Estimates for ideal, clean interfaces

According to estimated r2SCAN+rVV10, P6/mmm YCu5(10-10) on Pnna BiTaO4(100) (remark: this method failed a lab check: work of separation) has a separation work of 2.7 J m-2.
At the estimated r2SCAN+rVV10 level, cubic Laves phase LuIr2 (100) on tetragonal CuAu (001) shows a separation work of 4 J m-2.
According to estimated r2SCAN+rVV10, tetragonal SrGa4 (103) on hexagonal SrAg5 (10-10) has a separation work of 1.5 J m-2.
According to estimated r2SCAN+rVV10, orthorhombic LaFeO3 (100) on cubic Si (100) has a separation work of 2.1 J m-2.